Estimated by a model fitted to DFT

{"compound": "diamond-cubic Ge", "space_group": "Fd-3m", "system": "Zr_Ge substitutional defect paired with the Ni interstitial at nearest-neighbour distance", "method": "ML-HSE06", "remark": "shallow levels aren't counted", "+1/0 ionization level above the VBM [eV]": 0.04}
{"compound": "bixbyite In2O3", "system": "Ba on In's site next to N on O's site", "method": "ML-HSE06", "remark": "shallow levels aren't counted", "transition level above valence band (+1/0) [eV]": 2.23}
{"compound": "Si-I", "system": "Pt at a Si site next to a N_i interstitial", "method": "ML-predicted HSE06", "remark": "shallow levels aren't counted", "transition level for +1/0 relative to the VBM [eV]": 0.34}
{"compound": "HfZrO4", "space_group": "Pc", "system": "P at an O site next to a Si atom occupying a Hf site, an ordered alloy", "method": "ML-estimated HSE06", "binding energy associated with P_O(-1) + Si_Hf(0) → P_O–Si_Hf(-1) [eV]": 1.46}
{"compound": "polar orthorhombic HfO2", "system": "single La atom replacing Hf next to the Ca_Hf substitutional defect", "method": "surrogate HSE06", "binding energy (positive if they attract) (Ca_Hf(0) + La_Hf(+1) → Ca_Hf–La_Hf(+1)) [eV]": 0.71}
{"compound": "zinc-blende AlAs", "space_group": "F-43m", "system": "P on Al's site next to interstitial Ni", "method": "ML-HSE06", "remark": "shallow levels aren't counted", "depth of the +1/0 level below the CBM [eV]": 1.04}
{"compound": "bulk 2H-WSe2", "system": "substitutional As on the Se sublattice next to interstitial Li", "method": "estimated HSE06", "binding energy for E_F pinned at mid-gap [eV]": 0.51}
{"compound": "GaSb", "space_group": "F-43m", "system": "Ca migration by the interstitial mechanism, zinc-blende, charge +2", "method": "ML-predicted r2SCAN", "energy barrier for diffusion (excluding formation) [eV]": 1.28}
{"compound": "4H-SiC", "space_group": "P63mc", "system": "In occupying one Si site in the first coordination shell of the Be-on-Si substitution", "method": "surrogate HSE06", "binding energy when E_F lies at the conduction band's bottom [eV]": -0.84}
{"compound": "zinc-blende ZnS", "system": "complex of substitutional Hf on the Zn sublattice and Sc on the Zn site", "method": "ML-estimated HSE06", "binding energy (attraction positive) for Hf_Zn(+2) + Sc_Zn(+1) → Hf_Zn–Sc_Zn(+3) [eV]": -0.69}
{"compound": "GeO2", "system": "-5 state of vacancy-mediated In_Ge (V_Ge partner), rutile", "method": "surrogate r2SCAN", "migration energy [eV]": 2.63}
{"compound": "β-Si3N4", "system": "complex of a vacancy on the N sublattice and O at an interstitial site at nearest-neighbour separation", "method": "ML-estimated HSE06", "remark": "shallow levels aren't counted", "energy of the -1/-3 transition below the conduction band bottom [eV]": 0.97}